Compound & Space group & Method & Remark & Highest Γ-point phonon frequency [1/cm] \\
\hline
K3AgS2 & P4/mmm & ML-r²SCAN & without LO-TO splitting & 328 \\
Sr3Be2O5 & P21/c & ML-r²SCAN & without LO-TO splitting & 1014 \\
orthorhombic Ba$_{4}$ZnIr$_{3}$O$_{12}$ & Amm2 & ML-r²SCAN & without LO-TO splitting & 729 \\
Ba3MgIr2O9 & P-3m1 & ML-r²SCAN & without LO-TO splitting & 718 \\
trigonal GdCu$_{2}$InO$_{4}$ & P$\bar{3}$m1 & ML-HSE06 & without LO-TO splitting & 722 \\
rhombohedral Mn$_{3}$GaCr$_{8}$S$_{16}$ & R3m & ML-r²SCAN & without LO-TO splitting & 377 \\
monoclinic Sr$_{2}$SnS$_{3}$ & C2/c & ML-r2SCAN+rVV10 & without LO-TO splitting & 262 \\
monoclinic CaNi$_{3}$Se$_{4}$ & P2/m & ML-r2SCANh & without LO-TO splitting & 274 \\